Estimated by a model fitted to DFT

With ML-predicted HSE06, we obtain for a K interstitial adjacent to a H interstitial in ferroelectric orthorhombic hafnium(IV) oxide a binding energy (positive if they attract) (H_i(+1) + K_i(+1) → H_i–K_i(+2)) of -0.05 eV.
With estimated HSE06, we obtain for a N monovacancy adjacent to a Mo dopant on a Ga site in wurtzite gallium mononitride (space group P6₃mc, #186) a binding energy (positive if they attract) (Fermi level at the conduction band's bottom) of 2.18 eV.
With estimated HSE06, we obtain for Ta hopping between interstitial positions in HfSiO₄ (hafnium(IV) silicate) (space group I4₁/amd, #141) (zircon-type, q = +4) a migration barrier of 1.02 eV.
With ML-predicted HSE06, we obtain for Pd at a substitutional site adjacent to Na at a substitutional site in elemental silicon-I (remark: shallow levels aren't counted) a transition level below conduction band (0/-1) of 0.49 eV.